Estimated by a model fitted to DFT

hexagonal magnesium diboride (0001)/C15 YRh2 (110) stack by ML-r²SCAN+rVV10 → work of separation 4.6 J/m²
Immm Nb3B4(001) on Pnma LaScO3(001) by ML-r²SCAN+rVV10 (remark: this method failed a lab check: work of separation) → work of separation 2.4 J/m²
orthorhombic Pd3Te2 (010)/tetragonal iron platinum (001) stack by ML-r²SCAN+rVV10 → work of separation 3.5 J/m²
Pm-3m LaPb3(100) on Pnma IrGe(001) by ML-r²SCAN+rVV10 → work of separation 2.1 J/m²
tetragonal barium titanate (210)/tetragonal cesium azide (110) stack by ML-r²SCAN+rVV10 → work of separation 0.8 J/m²
tetragonal V8N (100)/monoclinic tantalum triselenide (001) stack by ML-r²SCAN+rVV10 → work of separation 3.1 J/m²
cubic Co2MnSi (111)/fcc copper (110) stack by ML-r²SCAN+rVV10 → work of separation 3.8 J/m²
orthorhombic TcP3 (100)/trigonal lanthanum oxyselenide (01-11) stack by ML-r²SCAN+rVV10 → work of separation 0.9 J/m²